## Ag1 H2 Na1 O2 [Pca2$_{1}$]
ML-r²SCAN+rVV10 results
atomic volume: 11 A^3/atom

## Mg2 O8 S1 Ta1 [C2/c]
ML-r²SCAN+rVV10 results
atomic volume: 11 A^3/atom